Estimates for ideal, clean interfaces

Within ML-predicted r2SCAN+rVV10, cubic ThRh3(111)/hexagonal Tl(10-10) is found to have a work of separation of 2.2 J m⁻².
Pm-3m LaSn3(110) on P42/mnm IrO2(100) was studied in ML-predicted r2SCAN+rVV10, where its work of separation equals 3 J m⁻².
Within ML-predicted r2SCAN+rVV10, Cmcm Hf3AlN(001) on I4/mcm Nb5Ge3(101) is found to have a work of separation of 4 J m⁻².
Within ML-predicted r2SCAN+rVV10, I4/mmm TiAl3(112) on Fm-3m Pt(111) is found to have a work of separation of 5.4 J m⁻².
cubic LaH2(111)/hexagonal WC(10-10) was studied in ML-predicted r2SCAN+rVV10, where its work of separation equals 3.2 J m⁻².
Fm-3m PbS(100) on Fm-3m SnTe(100) was studied in ML-predicted r2SCAN+rVV10, where its work of separation equals 0.4 J m⁻².
P63/mmc Os(10-10) on Pm-3m ThTe(110) was studied in ML-predicted r2SCAN+rVV10, where its work of separation equals 3.4 J m⁻².
cubic HfIr3(111)/hexagonal La(0001) was studied in ML-predicted r2SCAN+rVV10, where its work of separation equals 3.8 J m⁻².